# Machine-learning estimates for materials that may not exist (not calculations)

According to ML-r2SCAN, V/Rb site exchange in VRb3O2S2 (space group Fmm2) (charge: 0) has a close anti-site pair energy of 5.36 eV.

According to ML-r2SCAN, the Rh_Ni + Ni_Rh antisite pair in RhNi3 (space group Pm-3m) (charge: 0) has a close anti-site pair energy of 0.05 eV.